# Properties predicted by machine learning for materials that may not exist

| Formula | Symmetry | Method | Debye velocity [km s⁻¹] |
|---|---|---|---|
| NdLi<sub>2</sub>K<sub>5</sub>F<sub>10</sub> | #62 | ML-DFT (r2SCAN) | 2.81 |
| In<sub>9</sub>Pd<sub>2</sub> | #14 | ML-DFT (r2SCAN) | 1.79 |
| LaMgAu4Zn2 | R-3m | ML-DFT (r2SCAN) | 1.73 |
| Ir<sub>2</sub>CaSi<sub>2</sub> | #139 | ML-DFT (r2SCAN) | 3.64 |
| Ir<sub>4</sub>BaP<sub>4</sub> | #86 | ML-DFT (r2SCAN) | 2.81 |
| Mo<sub>2</sub>Sn<sub>2</sub>Se<sub>3</sub>N | #25 | ML-r²SCAN+U+rVV10 | 2.41 |
| CdBa<sub>2</sub>C | #166 | ML-r²SCAN+rVV10 | 1.53 |
| PbCa<sub>3</sub>Cs<sub>2</sub>F<sub>12</sub> | #14 | ML-DFT (r2SCAN) | 2.41 |
| V<sub>4</sub>Ca<sub>6</sub>SrSeO<sub>19</sub> | #166 | ML-DFT (r2SCAN) | 3.70 |
| Fe<sub>2</sub>In<sub>2</sub>Nb<sub>2</sub>Sr | #216 | ML-DFT (r2SCAN) | 2.62 |
| SnSi3 | Cmmm | ML-DFT (r2SCAN) | 4.02 |
| InPd<sub>5</sub>Mg<sub>4</sub> | #123 | ML-DFT (r2SCAN) | 2.09 |